# Properties predicted by machine learning for real and hypothetical materials

Formula  Space group  Functional  Remark  Result
interface of KTa₀.₅Nb₀.₅O₃ with PbZr₀.₇₅Hf₀.₂₅O₃, pseudomorphic on LaScO₃(001)  -  an ML model of a dielectric-dependent hybrid+SOC  this method failed a lab check  hole barrier from the first layer into the second -0.71 eV
Be5H4C5N6  P2  ML-DFT (r2SCAN)  -  electronic permittivity by r2SCAN 3.33